Learned estimates of DFT results for known or invented materials (not first-principles results)

Mg5InSn6 [Immm] was studied in ML-DFT (r2SCAN), where its lowest plasma frequency equals 6.47 eV.